Machine-learning estimates, not calculations

P21/m ZrS3(001)/P42/nmc ZrO2(100) by estimated r²SCAN+rVV10 => work of separation W_sep 0.6 J m-2
I4/m Ti5Se4(110)/Im-3m Fe(111) by estimated r²SCAN+rVV10 => work of separation W_sep 2 J m-2
Co(0001)/SnO(001) interface by estimated r²SCAN+rVV10 (remark: this method failed a lab check: a work of adhesion's change between two substrates) => work of separation W_sep 1.8 J m-2
P63/mcm Ta5N6(10-10) on I4/mcm Nb5Si3(100) by estimated r²SCAN+rVV10 => work of separation W_sep 4.5 J m-2
P63/mmc Zr(10-11)/Pm-3m Sc3InN(110) by estimated r²SCAN+rVV10 => work of separation W_sep 2.6 J m-2
P4/mmm MnPd(001)/R-3m NaHoS2(10-14) by estimated r²SCAN+rVV10 (remark: this method failed a lab check: work of separation) => work of separation W_sep 1.9 J m-2
C2/m AlNbO4(001) on R3m MoS2(0001) by estimated r²SCAN+rVV10 => work of separation W_sep 0.4 J m-2
I4/mmm ZrH2(112)/P3121 GaPO4(10-12) by estimated r²SCAN+rVV10 (remark: this method failed a lab check: work of separation) => work of separation W_sep 2.4 J m-2
Cmcm YSi(111) on Fm-3m ScAs(100) by estimated r²SCAN+rVV10 => work of separation W_sep 1.2 J m-2
Fddd TiSi2(010)/P6/mmm MgB2(10-11) by estimated r²SCAN+rVV10 => work of separation W_sep 2.5 J m-2
Pm-3m HfRu(110)/Fm-3m Pb(111) by estimated r²SCAN+rVV10 => work of separation W_sep 2.3 J m-2
Fm-3m Al(100) on I41/a BaMoO4(101) by estimated r²SCAN+rVV10 (remark: this method failed a lab check: work of separation) => work of separation W_sep 0.6 J m-2
Pm-3m HfIr3(100)/P-3m1 Co2AlSi2(01-11) by estimated r²SCAN+rVV10 => work of separation W_sep 5.5 J m-2
Pm-3m NdCd(100) on Im-3m Li(100) by estimated r²SCAN+rVV10 => work of separation W_sep 1.4 J m-2
Mo(110)/TaN-ended ε-TaN-type TaN(11−21) interface by estimated r²SCAN+rVV10 (remark: this method has passed no lab check, and failed one on pairs that react) => work of separation W_sep 3.6 J m-2
Fm-3m NbN(100)/P6/mmm MgB2(10-11) by estimated r²SCAN+rVV10 => work of separation W_sep 2 J m-2
Pm-3m YB6(110)/P6/mmm LaGa2(10-12) by estimated r²SCAN+rVV10 => work of separation W_sep 2.4 J m-2
Fm-3m HfC(100)/I-42d ZnSnSb2(100) by estimated r²SCAN+rVV10 (remark: this method failed a lab check: work of separation) => work of separation W_sep 0.9 J m-2
P63/mmc Ho(10-10)/Pnma SrZrO3(010) by estimated r²SCAN+rVV10 (remark: this method failed a lab check: work of separation) => work of separation W_sep 2 J m-2
Im-3m Cr(110) on Fddd TiGe2(111) by estimated r²SCAN+rVV10 => work of separation W_sep 3.2 J m-2
Fm-3m ScSb(100)/R-3m NaScO2(10-11) by estimated r²SCAN+rVV10 (remark: this method failed a lab check: work of separation) => work of separation W_sep 0.8 J m-2
Fm-3m Ir2P(110) on P63/mmc TlInS2(10-12) by estimated r²SCAN+rVV10 (remark: this method failed a lab check: work of separation) => work of separation W_sep 1.6 J m-2
Pnma NiSi(001)/I4/mcm Ta2B(101) by estimated r²SCAN+rVV10 => work of separation W_sep 4.6 J m-2
Pm-3m TlCl(100)/P-43m Cu3TaS4(100) by estimated r²SCAN+rVV10 => work of separation W_sep 0.6 J m-2
I41/a SrMoO4(112)/I222 Ag2BaSnSe4(001) by estimated r²SCAN+rVV10 => work of separation W_sep 0.7 J m-2
Pm-3m MgAu(111)/P63/mmc Pt2Si3(0001) by estimated r²SCAN+rVV10 => work of separation W_sep 2.1 J m-2
P63/mmc Ti(0001)/Aem2 Ta3S2(010) by estimated r²SCAN+rVV10 => work of separation W_sep 2.6 J m-2
P63/mmc Nb4AlC3(0001)/Fd-3m SrPd2(100) by estimated r²SCAN+rVV10 => work of separation W_sep 3.2 J m-2
Pm-3m VRh3(100)/Pm-3n Nb3Pt(110) by estimated r²SCAN+rVV10 => work of separation W_sep 4.9 J m-2
Imm2 Cu2SnTe3(121)/P-3m1 La2O3(01-11) by estimated r²SCAN+rVV10 (remark: this method failed a lab check: work of separation) => work of separation W_sep 0.7 J m-2
P63/mmc Zr(10-10)/Pmmn CuTe(001) by estimated r²SCAN+rVV10 => work of separation W_sep 2.1 J m-2
Fd-3m HfW2(110)/Pm-3m SrMg(100) by estimated r²SCAN+rVV10 => work of separation W_sep 2.8 J m-2